Estimated by a model fitted to DFT

Compound, Space group, Case, Functional, Remark, Result
CuAu-type In₀.₅Ga₀.₅As, -, "Liᵢ–Sb(In) center, alloy in an ordered configuration", estimated HSE06 hybrid DFT, -, "pairing energy (Fermi level in the middle of the gap, > 0 is attractive) -0.71 eV"
cubic Sc2O3, Ia-3, W on Sc's site next to interstitial Li, surrogate HSE06 hybrid DFT, shallow levels aren't counted, transition level ε(+2/+3) measured from the VBM 2.82 eV
C54 titanium disilicide, -, migration of the Mn(Si)–V(Si) pair, estimated r2SCAN meta-GGA, -, migration barrier 1.41 eV
o-hafnium dioxide, Pca2₁, Ta(Hf)–Cd(Hf) center, ML-predicted HSE06 hybrid DFT, shallow levels aren't counted, transition level ε(+1/+2) measured from the VBM 0.37 eV
alpha-quartz silicon(IV) oxide, -, Liᵢ–Liᵢ center, estimated HSE06 hybrid DFT, -, "pairing energy (Liᵢ′ + Liᵢ• ⇌ (Liᵢ-Liᵢ)×, > 0 is attractive) 2.42 eV"
zinc monoselenide, -, "gallium diffusing interstitially, 1+ charge state", ML-predicted HSE06 hybrid DFT, -, migration barrier 0.89 eV
magnesium monoxide, -, Cᵢ–Ti(Mg) center, surrogate HSE06 hybrid DFT, shallow levels aren't counted, transition level ε(-1/0) measured from the VBM 5.05 eV
monoclinic ordered Hf₀.₅Zr₀.₅O₂, Pc, "P(O)–Ca(Zr) center, alloy in an ordered configuration", surrogate HSE06 hybrid DFT, -, "pairing energy (Ca(Zr)′′ + P(O)••••••• ⇌ (Ca(Zr)-P(O))•••••, > 0 is attractive) 3 eV"
baddeleyite (zirconium oxide), -, V(Zr)–Be(Zr) center, estimated HSE06 hybrid DFT, -, "pairing energy (neutral defects, > 0 is attractive) 1.47 eV"
α-quartz germanium oxide, -, "chromium diffusing interstitially, neutral charge state", ML-predicted r2SCAN meta-GGA, -, migration barrier 1.07 eV
beta-gallia, C2/m, Be(Ga)–B(Ga) center, surrogate HSE06 hybrid DFT, shallow levels aren't counted, transition level ε(-1/0) measured down from the CBM 2.81 eV
rhombohedral lithium metatantalate, -, "migration of the S(O)–V(O) pair, 2+ charge state", ML-predicted r2SCAN meta-GGA, -, migration barrier 2.08 eV
2H-tungsten(IV) sulfide, P6₃/mmc, V(S)–Cl(S) center, ML-HSE06 hybrid DFT, -, "pairing energy (Cl(S)• + V(S)′ ⇌ (Cl(S)-V(S))×, > 0 is attractive) 0.66 eV"
2H-tungsten(IV) selenide, P6₃/mmc, Hᵢ–Zr(W) center, ML-HSE06 hybrid DFT, shallow levels aren't counted, transition level ε(-1/0) measured down from the CBM 1.32 eV
zinc-blende GaAs, F-43m, Cl on As's site next to S on As's site, ML-predicted HSE06 hybrid DFT, shallow levels aren't counted, transition level ε(+1/+3) measured from the VBM 0.61 eV
α-Al2O3, R-3c, Nb on Al's site next to Se on O's site, estimated HSE06 hybrid DFT, -, "pairing energy (Nb(Al)′′ + Se(O)× ⇌ (Nb(Al)-Se(O))′′, > 0 is attractive) 0.96 eV"
cadmium(II) telluride, -, "migration of the I(Te)–V(Te) pair, 1- charge state", estimated r2SCAN meta-GGA, -, migration barrier 1.84 eV
zinc telluride, -, "tungsten diffusing interstitially, 1+ charge state", ML-predicted r2SCAN meta-GGA, -, migration barrier 1.09 eV
tetragonal SrTiO3, I4/mcm, B on Ti's site next to a vacancy of O, estimated HSE06 hybrid DFT, -, "pairing energy (B(Ti)× + V(O)•• ⇌ (B(Ti)-V(O))••, > 0 is attractive) 0.68 eV"
iridium, -, helium diffusing interstitially, surrogate r2SCAN meta-GGA, -, migration barrier 0.44 eV
zircon-type hafnium(IV) silicate, -, Sc(Si)–Ag(Hf) center, ML-estimated HSE06 hybrid DFT, -, "pairing energy (neutral defects, > 0 is attractive) 0.96 eV"
anatase titanium(IV) oxide, -, W(Ti)–In(Ti) center, surrogate HSE06 hybrid DFT, -, "pairing energy (In(Ti)′ + W(Ti)•• ⇌ (In(Ti)-W(Ti))•, > 0 is attractive) 0.26 eV"
bromellite (beryllium monoxide), -, S(O)–Re(Be) center, surrogate HSE06 hybrid DFT, -, "pairing energy (Re(Be)× + S(O)× ⇌ (Re(Be)-S(O))×, > 0 is attractive) 0.94 eV"
elemental silicon, -, Feᵢ–Se(Si) center, ML-estimated HSE06 hybrid DFT, -, "pairing energy (neutral defects, > 0 is attractive) 0.57 eV"
4H-SiC, P63mc, Fe on C's site next to Ga on Si's site, ML-predicted HSE06 hybrid DFT, -, "pairing energy (Fe(C)× + Ga(Si)′ ⇌ (Fe(C)-Ga(Si))′, > 0 is attractive) 0.36 eV"
beta-trisilicon tetranitride, -, V(N)–Zn(Si) center, ML-HSE06 hybrid DFT, shallow levels aren't counted, transition level ε(-3/-2) measured from the VBM 4.87 eV
indium monophosphide, -, "migration of the Mn(In)–V(In) pair, 4- charge state", ML-estimated HSE06 hybrid DFT, -, migration barrier 1.75 eV
Si2N2O, Cmc21, C on N's site next to Se on N's site, ML-predicted HSE06 hybrid DFT, -, "pairing energy (neutral defects, > 0 is attractive) 3.58 eV"
zinc-blende Si₀.₅Ge₀.₅, F4̄3m, "Hᵢ–O(Si) center, alloy in an ordered configuration", surrogate HSE06 hybrid DFT, -, "pairing energy (neutral defects, > 0 is attractive) 1.86 eV"
La2O3, P-3m1, "Cl migration by the vacancy mechanism, hexagonal, on O's site, paired with a vacancy of O, charge -1", surrogate r2SCAN meta-GGA, -, migration barrier 2.74 eV
cubic indium sesquioxide, -, Ta(In)–Cd(In) center, ML-estimated HSE06 hybrid DFT, -, "pairing energy (neutral defects, > 0 is attractive) 2.87 eV"
zircon (ZrSiO₄), -, Fᵢ–B(Si) center, estimated HSE06 hybrid DFT, -, "pairing energy (neutral defects, > 0 is attractive) 1.68 eV"